Estimated by a model fitted to DFT

compound, system, functional, E_B (neutral) [eV]
4H-SiC, 1NN complex of the B-on-C substitution with the Ga-on-C substitution, ML-estimated HSE06, 1.28